Estimated by a model fitted to DFT

| crystal | space group | case | functional | remark | result |
|---|---|---|---|---|---|
| CdTe | F-43m | vanadium migration by the interstitial mechanism, zinc-blende, charge +1 | ML-r2SCAN meta-GGA | - | migration barrier 0.73 eV |
| polar orthorhombic HfO2 | - | Zr on Hf's site next to interstitial H | ML-HSE06 | shallow levels aren't counted | thermodynamic charge transition level (+1/-1) from the valence band 3.99 eV |